Neural-network predictions for known or invented materials.

non-crystalline GeO1.106N0.596 | an ML model of a learned potential | density: 3.84 g/cm³
non-crystalline Si0.56Ta0.44O1.377N0.562 | an ML model of a learned potential | density: 4.86 g/cm³
non-crystalline Si36Se49S15 | an ML model of a learned potential | density: 2.72 g/cm³
non-crystalline Ge10As8Te31Se51 | an ML model of a learned potential | density: 4.66 g/cm³
non-crystalline Ge12Si64Sb24 | an ML model of a learned potential | density: 4.34 g/cm³
non-crystalline Si0.86Al0.14O1.654N0.184 | an ML model of a learned potential | density: 2.35 g/cm³
amorphous Si57Mg23Ta20 oxide | an ML model of a learned potential | density: 3.57 g/cm³
amorphous Si52Al35Y13 oxide | an ML model of a learned potential | density: 2.79 g/cm³
non-crystalline (SiO2)0.382(SrO)0.324(Al2O3)0.156(MgO)0.139 | an ML model of a learned potential | density: 3.22 g/cm³
non-crystalline Ge39Te9S52 | an ML model of a learned potential | density: 3.38 g/cm³
non-crystalline As5Sb19Se76 | an ML model of a learned potential | density: 4.76 g/cm³
amorphous Si85Ta8Al7 oxide | an ML model of a learned potential | density: 2.58 g/cm³
non-crystalline Si0.58Ta0.36Al0.06O1.284N0.577 | an ML model of a learned potential | density: 4.57 g/cm³
non-crystalline (SiO2)0.622(MgO)0.267(Al2O3)0.111 | an ML model of a learned potential | density: 2.47 g/cm³
amorphous Sr57Mg43 oxide | an ML model of a learned potential | density: 3.88 g/cm³
non-crystalline Si0.92Al0.08O1.284N0.451 | an ML model of a learned potential | density: 2.51 g/cm³
amorphous As32Ga5Ge3S60 | an ML model of a learned potential | density: 3.00 g/cm³
non-crystalline Ge40Sb33Se27 | an ML model of a learned potential | density: 5.26 g/cm³
amorphous Ga24La16Se60 | an ML model of a learned potential | density: 5.03 g/cm³
non-crystalline Ga35Si29Se36 | an ML model of a learned potential | density: 4.15 g/cm³
non-crystalline Si16As24Se60 | an ML model of a learned potential | density: 3.62 g/cm³
amorphous Ge9Si5S86 | an ML model of a learned potential | density: 2.03 g/cm³
non-crystalline (Ga2O3)0.56(Al2O3)0.36(Ta2O5)0.08 | an ML model of a learned potential | density: 4.26 g/cm³
amorphous Si48Al44Y8 oxynitride with 26% N | an ML model of a learned potential | density: 2.98 g/cm³